Surrogate-model predictions

| Formula | Symmetry | Case | Functional | Remark | Result |
|---|---|---|---|---|---|
| monoclinic HfO2 | - | Mn-on-Hf substitution directly beside O at an interstitial site | surrogate HSE06 | shallow levels aren't counted | energy of the -3/-4 transition above the valence band top 3.53 eV |
| 4H-SiC | P63mc | vacancy of C next to interstitial Cl | surrogate HSE06 | - | binding energy of the pair in charge state +1 3.09 eV |